Machine-learning estimates, not calculations

Crystal	Space group	Case	Theory	Remark	Result
B1 MgO	-	(Ga(Mg) + Niᵢ) complex	ML-predicted HSE06 hybrid DFT	shallow levels aren't counted	(+1/−1) defect level above the top of the valence band 5.5 eV
monoclinic HfO₂	#14	(Fᵢ + Feᵢ) complex	ML-predicted HSE06 hybrid DFT	shallow levels aren't counted	(0/−1) defect level above the top of the valence band 3.86 eV
4H-SiC	P63mc	Mg on Si's site next to Zn on Si's site	surrogate HSE06 hybrid DFT	shallow levels aren't counted	(−2/−3) defect level above the top of the valence band 1.54 eV
sapphire (Al₂O₃)	-	(C(Al) + Mnᵢ) complex	ML-HSE06 hybrid DFT	shallow levels aren't counted	(+3/+2) defect level above the top of the valence band 2.42 eV
hexagonal La2O3	P-3m1	Ga on O's site next to Re on La's site	surrogate HSE06 hybrid DFT	shallow levels aren't counted	(+7/+5) defect level above the top of the valence band 1.72 eV
β-Ga2O3	C2/m	Te on O's site next to interstitial H	surrogate HSE06 hybrid DFT	shallow levels aren't counted	(+3/+1) defect level above the top of the valence band 1.31 eV
zircon-type HfSiO₄	-	(Sb(Hf) + Hᵢ) complex	ML-estimated HSE06 hybrid DFT	shallow levels aren't counted	(0/−2) defect level above the top of the valence band 5.25 eV
cubic In₂O₃	-	(Ga(In) + Cᵢ) complex	surrogate HSE06 hybrid DFT	shallow levels aren't counted	(+1/0) defect level above the top of the valence band 2.51 eV
Si₂N₂O	#36	(B(Si) + Cuᵢ) complex	estimated HSE06 hybrid DFT	shallow levels aren't counted	(+1/0) defect level above the top of the valence band 1.58 eV
2H-AlN	-	(C(Al) + Coᵢ) complex	surrogate HSE06 hybrid DFT	shallow levels aren't counted	(+1/0) defect level above the top of the valence band 2.99 eV
monoclinic ZrO₂	-	(As(Zr) + Cuᵢ) complex	ML-estimated HSE06 hybrid DFT	shallow levels aren't counted	(0/−2) defect level above the top of the valence band 4.24 eV
tetragonal TiSrO₃	#140	(Mn(Sr) + Beᵢ) complex	ML-HSE06 hybrid DFT	shallow levels aren't counted	(+5/+4) defect level above the top of the valence band 0.31 eV
HfZrO4	Pc	vacancy of O next to interstitial Na, an ordered alloy	ML-predicted HSE06 hybrid DFT	shallow levels aren't counted	(+3/+1) defect level above the top of the valence band 3.52 eV
rhombohedral perovskite AlLaO₃	-	(Ge(La) + V(La)) complex	estimated HSE06 hybrid DFT	shallow levels aren't counted	(0/−1) defect level above the top of the valence band 0.58 eV
wurtzite BeO	P63mc	B on Be's site next to P on Be's site	ML-HSE06 hybrid DFT	shallow levels aren't counted	(0/−2) defect level above the top of the valence band 7.47 eV
β-Si3N4	P63/m	B on Si's site next to Se on N's site	ML-estimated HSE06 hybrid DFT	shallow levels aren't counted	(+1/0) defect level above the top of the valence band 0.17 eV